Crystal & Symmetry & Case & Functional & Remark & Result \\
\hline
CaAgP(10-10) (P-62m)/Nd2O2S(0001) (P-3m1) stack & - & - & ML-r2SCAN+rVV10 with HSE06 band edges & 4f levels left out & valence-band edge of CaAgP above that of Nd2O2S 2.84 eV \\
Mg3HgS4 & Pmn21 & Cr on Mg's site & ML-HSE06 & further charges may be stable & (+1/0) defect level above the top of the valence band 1.31 eV \\
Zr3Ti7Te6Se12 & P6_3mc & - & ML-HSE06 & - & predicted band gap E_g 0.00 eV \\
Ti2CCl2 contact to monolayer GeSe & - & - & ML-r2SCAN+rVV10 with HSE06 band edges & this method failed a lab check & electron barrier height 1.42 eV \\
Li2Ba3Sr3Ca2B6N12 & P-1 & (110) face & ML-r2SCAN & - & surface energy γ 0.96 J m-2 \\
CuMgVO4 & Cmcm & molybdenum dopant on a vanadium site & ML-HSE06 & further charges may be stable & (+1/0) defect level above the top of the valence band 1.66 eV \\
RbZn2VMoO8 & P-1 & - & ML-HSE06 with spin-orbit coupling where it matters, over all directions & - & conduction-band effective mass 10.2 m_e \\
GeAsTe glass (atomic ratio Ge:As:Te = 4:63:33) & - & - & ML-r2SCAN with HSE06's shift & a learned potential made the glass; this method failed a lab check & predicted optical band gap E_g from the Tauc plot 0.70 eV \\
La3CuO5 & R3m & neutral copper vacancy, Cu-rich limit & ML-r2SCAN & - & energy of formation 1.09 eV \\
Hf–Sc–Al–O–N glass (22.9 at.% Hf, 11.1 at.% Sc, 7 at.% Al, 31.3 at.% O and 27.7 at.% N) & - & - & ML-r2SCAN+rVV10 & a learned potential made the glass & density 7.51 g/cm3 \\
Pt3Sn(111) contact to monolayer GaS & - & - & ML-r2SCAN+rVV10 with HSE06 band edges & this method failed a lab check & electron barrier height 1.18 eV \\
Cd0.25Mg0.75S0.625Se0.375/In0.5Ga0.5As0.8125P0.0625Sb0.125 on InP(110) & - & - & ML-HSE06 + SOC & this method failed a lab check & conduction-band edge of In0.5Ga0.5As0.8125P0.0625Sb0.125 above that of Cd0.25Mg0.75S0.625Se0.375 -0.62 eV \\
Os(0001) coating on AlF3(01−12) (rhombohedral trifluoride type) & - & - & ML-r2SCAN+rVV10 with HSE06 band edges & - & electron barrier height 2.42 eV \\
Sr3CaIr14Ru3 & R3m & - & ML-r2SCAN & - & formation energy per atom -0.18 eV/atom \\
Zr5Cu2Bi & I4/mcm & - & ML-r2SCAN & - & bare plasma frequency ω_pl 2.17 eV \\
Si–Ba–Al–O glass (17.9 at.% Si, 12 at.% Ba, 8.9 at.% Al and 61.2 at.% O) & - & - & ML-r2SCAN & a learned potential made the glass & dielectric constant κ (static) 8.6 \\
AgVNO5 & C2/m & - & ML-r2SCAN+U & without LO-TO splitting & highest-frequency Γ mode without LO–TO splitting 1334 1/cm \\
Cr3In6Ga4Ir3Rh6 & Pm & - & ML-r2SCAN & - & bare plasma frequency ω_pl 2.46 eV \\
GeSiTe glass (atomic ratio Ge:Si:Te = 21:25:54) & - & - & ML-r2SCAN with HSE06's shift & a learned potential made the glass; this method failed a lab check & predicted optical band gap E_g from the Tauc plot 0.82 eV \\
Cs2BeS2 & Cmc2_1 & - & ML-r2SCAN & - & optical dielectric constant 3.44 \\
BaHf15CrCoO34 & Cm & - & ML-r2SCAN & - & shear modulus μ 79 GPa \\
KZr2Nb2Ga6Au3 & R-3m & - & ML-r2SCAN+rVV10 & - & formation energy per atom -0.46 eV/atom \\
Rb2TlNi2F7 & I4/mmm & - & ML-r2SCAN+U and HSE06 & - & static dielectric constant ε_0 8.4 \\
YPt3As & I4mm & (001) face & an ML model of the study of adsorption in HSE06+D4 (starting from r2SCAN's structures) & - & energy of adsorption of hydrogen from D4-corrected HSE06 -0.78 eV \\
Pd4Ag7Au & R3m & - & ML-r2SCAN+rVV10 & - & predicted band gap E_g 0.00 eV \\
Cu3TaSe4(110) (P-43m)/HfO2(111) (Fm-3m) stack & - & - & ML-r2SCAN+rVV10 with HSE06 band edges & - & valence-band edge of Cu3TaSe4 above that of HfO2 2.87 eV \\
MgCuSi2O6 & P2_1/c & T = 300 K & ML-r2SCAN & - & κ_lat without phonon-isotope scattering 5.7 W m⁻¹ K⁻¹ \\
YGaF6 & Fm-3m & (311) face & ML-r2SCAN & - & VBM depth below vacuum 9.03 eV \\
Si–Ca–Sr–O–N glass (22.9 at.% Si, 11.6 at.% Ca, 8.6 at.% Sr, 38.7 at.% O and 18.2 at.% N) & - & - & ML-r2SCAN & a learned potential made the glass & dielectric constant κ (static) 10.5 \\
Ba2CaCu2Si2 & Immm & - & ML-r2SCAN+rVV10 & - & predicted band gap E_g 0.00 eV \\
LaRu2(110) (Fd-3m)/BaPdS2(110) (Cmcm) junction & - & - & ML-r2SCAN+rVV10 & this method failed a lab check & W_sep 2.28 J m-2 \\
Ba2Ca(BO3)2 & C2/m & lithium dopant on a calcium site & ML-DD-RSH-CAM & further charges may be stable & (0/-1) defect level above the top of the valence band 2.18 eV \\